Surrogate-model predictions

surrogate r²SCAN+rVV10 gives orthorhombic Nb5B6 (010) on a β′-NbRu (101) substrate a work of separation of 4.56 J/m². surrogate r²SCAN+rVV10 gives hexagonal Re (10-10) on a cubic Ge (111) substrate (remark: this method failed a lab check: work of separation) a work of separation of 3.12 J/m².